formula; space group; functional; result
monoclinic Sb₃O₄; P2₁/c, #14; ML-r²SCAN and r²SCAN+rVV10; ionic permittivity 7.1
tetragonal Sc₆TiV₂P₂Ir₂; P4/mmm, #123; ML-r²SCAN; interband ε2 (3 eV) 14.1
monoclinic Si₇H₅ClO₃; P2₁/c, #14; ML-r²SCAN+rVV10 shifted to the HSE06 gap; predicted onset above band gap 0.104 eV
SrAg4Si2; Cmmm; ML-r²SCAN; hydrostatic bulk modulus 83 GPa